Machine-learning estimates, not calculations

Pb (111) on top of orthorhombic perovskite-structured SrHfO3 (001); estimated r²SCAN+rVV10 (remark: this method failed a lab check: a work of adhesion's change between two substrates); ideal work of separation: 0.62 J m⁻²
orthorhombic Ca3GeO (121)/cubic CeO2 (111); estimated r²SCAN+rVV10; ideal work of separation: 1.4 J m⁻²
orthorhombic CaTi2O4 (001)/hcp Er (0001); estimated r²SCAN+rVV10; ideal work of separation: 2.54 J m⁻²
hexagonal Zr3Al3C5 (0001)/MAX-phase Zr2InN (0001); estimated r²SCAN+rVV10; ideal work of separation: 4.2 J m⁻²
tetragonal Sn (100)/α-BiNbO4 (010); estimated r²SCAN+rVV10 (remark: this method failed a lab check: work of separation); ideal work of separation: 0.33 J m⁻²
fcc Co (110)/tetragonal CuGaS2 (110); estimated r²SCAN+rVV10 (remark: this method failed a lab check: work of separation); ideal work of separation: 2.09 J m⁻²
monoclinic BiVO4 (010)/spinel ZnAl2S4 (100); estimated r²SCAN+rVV10; ideal work of separation: 0.8 J m⁻²
Immm V3B4(001) on P4/mcc NbTe4(100); estimated r²SCAN+rVV10; ideal work of separation: 2.26 J m⁻²